ML-DFT-r2SCAN gives Ca2AlNbO6 [P31m] an estimated volume deformation potential of the minimum direct band gap of -2.03 eV.

ML-DFT-r2SCAN predicts that AgInGe2O6 [C2/c] has an estimated volume deformation potential of the minimum direct band gap of 0.15 eV.

ML-r²SCAN+rVV10 gives C10H10Rb2O8Cr2 [Cc] an estimated volume deformation potential of the minimum direct band gap of 0.30 eV.

ML-DFT-r2SCAN predicts that KLi6(BO3)2F [Pnma] has an estimated volume deformation potential of the minimum direct band gap of -5.76 eV.

ML-r²SCAN+rVV10 gives Si2OS3 [P2/c] an estimated volume deformation potential of the minimum direct band gap of 1.30 eV.

ML-DFT-r2SCAN gives K4PC3N15 [Pccm] an estimated volume deformation potential of the minimum direct band gap of 0.00 eV.

ML-r²SCAN+rVV10 gives NH4LaPO4F [Cc] an estimated volume deformation potential of the minimum direct band gap of -4.66 eV.

ML-r²SCAN+rVV10 predicts that CH2ClF [P21] has an estimated volume deformation potential of the minimum direct band gap of -0.08 eV.

ML-DFT-r2SCAN predicts that Ca3ScV3N8 [R-3m] has an estimated volume deformation potential of the minimum direct band gap of 0.75 eV.

ML-r²SCAN+rVV10 predicts that Ag3Sc3ZrTe8 [R-3m] has an estimated volume deformation potential of the minimum direct band gap of 2.30 eV.

ML-r²SCAN+U predicts that RaMn(PO4)ClF [P21/c] has an estimated volume deformation potential of the minimum direct band gap of -0.66 eV.

ML-r²SCAN+rVV10 predicts that Si4Te6Rh2S3 [R32] has an estimated volume deformation potential of the minimum direct band gap of 1.25 eV.

ML-DFT-r2SCAN predicts that BaBO2(OH) [P21/c] has an estimated volume deformation potential of the minimum direct band gap of -5.07 eV.

ML-DFT-r2SCAN gives Cu3P2O8 [P21/c] an estimated volume deformation potential of the minimum direct band gap of 0.72 eV.

ML-r²SCAN+rVV10 gives Si2GeSb2O9 [C2/m] an estimated volume deformation potential of the minimum direct band gap of 0.90 eV.

ML-DFT-r2SCAN gives La2Ag2O2TeSe [P4mm] an estimated volume deformation potential of the minimum direct band gap of -3.06 eV.

ML-r²SCAN+rVV10 gives BaSb5AsS6 [P1] an estimated volume deformation potential of the minimum direct band gap of 2.66 eV.

ML-DFT-r2SCAN predicts that TaBa2(N3)5 [P2/c] has an estimated volume deformation potential of the minimum direct band gap of 0.49 eV.

ML-r²SCAN+rVV10 predicts that C8H12N2S2Mg2 [Cmc21] has an estimated volume deformation potential of the minimum direct band gap of 0.41 eV.

ML-DFT-r2SCAN gives SrHo2CuO5 [Pnma] (remark: 4f levels left out) an estimated volume deformation potential of the minimum direct band gap of 0.02 eV.

ML-DFT-r2SCAN gives AgAsO4 [C2/c] an estimated volume deformation potential of the minimum direct band gap of -1.17 eV.

ML-DFT-r2SCAN predicts that Sr2In2Si6O13 [P-62m] has an estimated volume deformation potential of the minimum direct band gap of 1.96 eV.

ML-DFT-r2SCAN gives NdOBr [P4/nmm] (remark: 4f levels left out) an estimated volume deformation potential of the minimum direct band gap of 3.48 eV.

ML-DFT-r2SCAN predicts that Zn2HfO4 [C2/m] has an estimated volume deformation potential of the minimum direct band gap of -2.33 eV.